Estimated by a model fitted to DFT

Q: What does surrogate HSE06 give for Ni hopping between interstitial positions in zirconium(IV) oxide [P4₂/nmc] (tetragonal, q = 0)?
A: The migration barrier is 1.36 eV.

Q: What does surrogate HSE06 give for Nb_Al–V_As in aluminium arsenide (remark: shallow levels aren't counted)?
A: The transition level above valence band (+3/+2) is 0.1 eV.

Q: What does ML-HSE06 give for Na_Zn–Na_Zn in zinc monoxide (remark: shallow levels aren't counted)?
A: The transition level below conduction band (-1/-2) is 2.04 eV.

Q: What does ML-HSE06 give for Fe_Zr–La_Zr in hafnium zirconate [Pc] (an ordered alloy)?
A: The binding energy (positive if they attract) (Fermi level at the host's own trapped hole's level) is 0.27 eV.

Task: estimate the estimated HSE06 result for As_Hf–Nb_Hf in monoclinic hafnium(IV) oxide (remark: shallow levels aren't counted).
Answer: transition level above valence band (0/-1) 4.03 eV

Task: estimate the estimated HSE06 result for Ca_Al–Sr_Al in aluminium nitride.
Answer: binding energy (positive if they attract) (Ca_Al(-1) + Sr_Al(-1) → Ca_Al–Sr_Al(-2)) -0.49 eV

Q: What does ML-HSE06 give for Se_As–Si_As in gallium monoarsenide?
A: The binding energy (positive if they attract) (Se_As(+1) + Si_As(-1) → Se_As–Si_As(0)) is 0.28 eV.

Q: What does estimated HSE06 give for As on Ga's site next to Ge on Ga's site in wurtzite GaN [P63mc]?
A: The binding energy (positive if they attract) (As_Ga(+2) + Ge_Ga(+1) → As_Ga–Ge_Ga(+3)) is -0.94 eV.

Task: estimate the surrogate HSE06 result for Sr on Ga's site next to interstitial O in β-Ga2O3 [C2/m].
Answer: binding energy (positive if they attract) (between neutral defects) 1.59 eV

Task: estimate the ML-predicted r²SCAN result for migration of the Mo_C–V_C pair in carborundum [P6₃mc] (4H, q = -1).
Answer: migration barrier 3.99 eV

Task: estimate the ML-estimated HSE06 result for Na_Si–P_N in β-trisilicon tetranitride.
Answer: binding energy (positive if they attract) (Fermi level at the conduction band's bottom) -0.59 eV

Task: estimate the ML-HSE06 result for Be on Al's site next to a vacancy of Al in α-Al2O3 [R-3c].
Answer: binding energy (positive if they attract) (between neutral defects) 1.04 eV